Estimated by a model fitted to DFT

CoAl (100) deposited on AlInAs2 (100) [zincblende (110)]
functional: estimated r2SCAN+rVV10
remark: this method failed a lab check: work of separation
work of separation W_sep: 3.63 J/m²

R-3m RbLuSe2(0001) on R-3m NaN3(01-12)
functional: estimated r2SCAN+rVV10
work of separation W_sep: 0.22 J/m²